Estimated by a model fitted to DFT

compound  functional  remark  interfacial work of separation [J m-2]
tetragonal TiAl3 (112)/cubic Fe (110) interface  ML-r²SCAN+rVV10  -  4.11
α-Ta (100)/orthorhombic CaSc2O4 (100) interface  ML-r²SCAN+rVV10  this method failed a lab check: work of separation  1.58
P63/mmc Er(0001) on Fm-3m ZrB12(111)  ML-r²SCAN+rVV10  -  4.92
Os(0001) on BaWO4(101) (scheelite structure)  ML-r²SCAN+rVV10  this method failed a lab check: a work of adhesion's change between two substrates  0.64
Fm-3m ThP(100) on Pm-3m LaPd3(100)  ML-r²SCAN+rVV10  -  2.99
tetragonal VNi3 (101)/Fe2P-type Pd2Si (10-10) interface  ML-r²SCAN+rVV10  -  4.46
Mo (110) in contact with B-type pentoxide-structured Ta2O5 (110)  ML-r²SCAN+rVV10  this method failed a lab check: a work of adhesion's change between two substrates  1.68
Pm-3m NdB6(111) on R-3 NaBiO3(0001)  ML-r²SCAN+rVV10  this method failed a lab check: work of separation  2.88
orthorhombic BiTi8O7 (010)/cubic GeTe (100) interface  ML-r²SCAN+rVV10  this method failed a lab check: work of separation  0.92
trigonal Sc2C (10-10)/cubic TaN (100) interface  ML-r²SCAN+rVV10  -  2.74
monoclinic Ga2Se3 (010)/cubic Bi2Sn2O7 (110) interface  ML-r²SCAN+rVV10  -  0.72
cubic MgPd (100)/α-Tl (10-11) interface  ML-r²SCAN+rVV10  -  2.16
monoclinic TiS3 (001)/tetragonal Bi2O2Se (103) interface  ML-r²SCAN+rVV10  -  0.35
monoclinic Pt5Se4 (001)/face-centered cubic Au (100) interface  ML-r²SCAN+rVV10  -  1.47
Pt(111) on B-ended ScB2(11−21) (aluminium diboride structure)  ML-r²SCAN+rVV10  this method has passed no lab check, and failed one on pairs that react  4.99
orthorhombic Ta5B6 (111)/cubic NaCl (110) interface  ML-r²SCAN+rVV10  this method failed a lab check: work of separation  0.65